| Formula | Space group | Theory | Enthalpy of formation [eV/atom] |
|---|---|---|---|
| Sr2Ca2O3 | I-4m2 | ML-r2SCAN meta-GGA | -2.55 |
| LiAgSnO2 | Iba2 | ML-r2SCAN meta-GGA | -1.32 |
| PtRhTe3 | P6_3mc | ML-r2SCAN meta-GGA | -0.39 |
| Rb3GaF6 | P-1 | ML-r2SCAN meta-GGA | -3.05 |
| U2Ge3Si3 | Pmmm | ML-r2SCAN meta-GGA | -0.28 |
| Sc2InSn2 | P4/mbm | ML-r2SCAN meta-GGA | -0.46 |
| Ta3Tc2O11ClF | R3m | ML-r2SCAN+D4 | -2.44 |
| Ni4Al3Si | R-3m | ML-r2SCAN meta-GGA | -0.61 |